Neural-network predictions for real and hypothetical materials.

AlAs0.375P0.625/ZnSe on GaP(001)
functional: ML-HSE06 + SOC
remark: this method failed a lab check
barrier height for electrons going from AlAs0.375P0.625 to ZnSe: 0.35 eV